# Approximate values from a learned model for materials that may not exist (not simulated directly)

Task: estimate the ML-r2SCAN+rVV10 result for LaLi₂Te₄Y (P2/m).
Answer: isotopically pure average lattice thermal conductivity at room temperature (r2SCAN, BTE) 1.50 W/m·K